crystal & method & remark & Young's modulus [GPa] \\
\hline
non-crystalline Ga-In-O (cation ratio Ga:In = 90:10) & ML-r2SCAN+rVV10 & a learned potential made the glass & 118 \\
a-La$_{0.62}$Si$_{0.29}$As$_{0.09}$ & ML-r2SCAN+rVV10 & a learned potential made the glass & 45.6 \\
non-crystalline aluminum zirconium oxynitride (Al$_{0.57}$Zr$_{0.43}$O$_{1.044}$N$_{0.447}$) & ML-r2SCAN+rVV10 & a learned potential made the glass & 157 \\
amorphous Ti49Te39Al12 oxide & ML-r2SCAN+rVV10 & a learned potential made the glass & 74 \\